## 1L-PdSe₂ in contact with Hf(101̄0)
ML-r2SCAN+rVV10 results
unrelaxed W_sep: 6.21 J m⁻²

## 1L-InSe in contact with RuAl(110)
ML-r2SCAN+rVV10 results
unrelaxed W_sep: 2.50 J m⁻²

## monolayer Bi2Te3 on Pt(111)
ML-r2SCAN+rVV10 results
unrelaxed W_sep: 1.65 J m⁻²

## 1L-PtTe₂ in contact with Nb(110)
ML-r2SCAN+rVV10 results
unrelaxed W_sep: 2.02 J m⁻²

## monolayer HfS2 on Cu(110)
ML-r2SCAN+rVV10 results
unrelaxed W_sep: 1.13 J m⁻²

## 1L-SnS in contact with Ir(111)
ML-r2SCAN+rVV10 results
unrelaxed W_sep: 1.86 J m⁻²

## 1L-Sb₂Te₃ in contact with Zn(0001)
ML-r2SCAN+rVV10 results
unrelaxed W_sep: 0.49 J m⁻²

## 1L-ZrNCl in contact with Pb(110)
ML-r2SCAN+rVV10 results
unrelaxed W_sep: 0.31 J m⁻²

## 1L-GeS in contact with Rh(110)
ML-r2SCAN+rVV10 results
unrelaxed W_sep: 4.39 J m⁻²

## 1L-GaS in contact with Y(0001)
ML-r2SCAN+rVV10 results
unrelaxed W_sep: 5.50 J m⁻²

## 1L-PtTe₂ in contact with In(001)
ML-r2SCAN+rVV10 results
unrelaxed W_sep: 0.52 J m⁻²

## 1L-PtS₂ in contact with Al(100)
ML-r2SCAN+rVV10 results
unrelaxed W_sep: 0.82 J m⁻²

## 1L-WSe₂ in contact with HfTe₂
ML-r2SCAN+rVV10 results
unrelaxed W_sep: 0.26 J m⁻²

## 1L-Bi₂Te₃ in contact with Pt(110)
ML-r2SCAN+rVV10 results
unrelaxed W_sep: 2.72 J m⁻²

## 1L-antimonene in contact with Re(0001)
ML-r2SCAN+rVV10 results
unrelaxed W_sep: 1.57 J m⁻²

## 1L-WS₂ in contact with Fe(100)
ML-r2SCAN+rVV10 results
unrelaxed W_sep: 1.12 J m⁻²